Surrogate-model predictions

{"formula": "BaNbO3(110) (Pm-3m) on top of YSi(010) (Cmcm)", "xc": "ML-predicted r2SCAN+rVV10", "interfacial work of separation [J m⁻²]": 1.53}
{"formula": "LaMg3(100) (Fm-3m) on top of Au(100) (Fm-3m)", "xc": "ML-predicted r2SCAN+rVV10", "interfacial work of separation [J m⁻²]": 3.01}
{"formula": "Pnma Ir2Si(001) on P63/mmc V2AlC(10-10)", "xc": "ML-predicted r2SCAN+rVV10", "interfacial work of separation [J m⁻²]": 2.87}
{"formula": "LaPb3(110) (Pm-3m) on top of Th3N4(0001) (R-3m)", "xc": "ML-predicted r2SCAN+rVV10", "remark": "this method failed a lab check: work of separation", "interfacial work of separation [J m⁻²]": 1.15}
{"formula": "Ge2ON2(110) (Cmc21) on top of BiVO4(010) (Pbcn)", "xc": "ML-predicted r2SCAN+rVV10", "interfacial work of separation [J m⁻²]": 1.69}
{"formula": "R-3m Pt2Te3(0001) on P-3m1 MgO2H2(0001)", "xc": "ML-predicted r2SCAN+rVV10", "remark": "this method failed a lab check: work of separation", "interfacial work of separation [J m⁻²]": 0.24}
{"formula": "DyCl3(021) (Cmcm) on top of ScVO4(110) (I41/amd)", "xc": "ML-predicted r2SCAN+rVV10", "interfacial work of separation [J m⁻²]": 0.41}
{"formula": "SrGa4(101) (I4/mmm) on top of NbAu2(10-10) (P6/mmm)", "xc": "ML-predicted r2SCAN+rVV10", "interfacial work of separation [J m⁻²]": 3.06}
{"formula": "C-terminated W2C(110) (ζ-Fe2N type)/TiAl(101) interface", "xc": "ML-predicted r2SCAN+rVV10", "remark": "this method has passed no lab check, and failed one on pairs that react", "interfacial work of separation [J m⁻²]": 3.69}
{"formula": "I4/mmm WSi2(001) on Fd-3m Ge(100)", "xc": "ML-predicted r2SCAN+rVV10", "remark": "this method failed a lab check: work of separation", "interfacial work of separation [J m⁻²]": 2.1}
{"formula": "LuMg(100) (Pm-3m) on top of WB2(0001) (P63/mmc)", "xc": "ML-predicted r2SCAN+rVV10", "interfacial work of separation [J m⁻²]": 4.32}
{"formula": "TiGa3(112) (I4/mmm) on top of Cs2S(100) (Pnma)", "xc": "ML-predicted r2SCAN+rVV10", "remark": "this method failed a lab check: work of separation", "interfacial work of separation [J m⁻²]": 0.4}
{"formula": "Pm-3m YPd3(110) on Fm-3m ScSb(100)", "xc": "ML-predicted r2SCAN+rVV10", "interfacial work of separation [J m⁻²]": 2.56}
{"formula": "HfIr3(100) (Pm-3m) on top of TlInS2(10-12) (P63/mmc)", "xc": "ML-predicted r2SCAN+rVV10", "remark": "this method failed a lab check: work of separation", "interfacial work of separation [J m⁻²]": 2.5}
{"formula": "WO3(001) (monoclinic tungsten trioxide type)/AgMg(110) interface", "xc": "ML-predicted r2SCAN+rVV10", "remark": "this method failed a lab check: a work of adhesion's change between two substrates", "interfacial work of separation [J m⁻²]": 1.43}
{"formula": "TiC(100) (Fm-3m) on top of AgCd2GaS4(100) (Pmn21)", "xc": "ML-predicted r2SCAN+rVV10", "remark": "this method failed a lab check: work of separation", "interfacial work of separation [J m⁻²]": 0.84}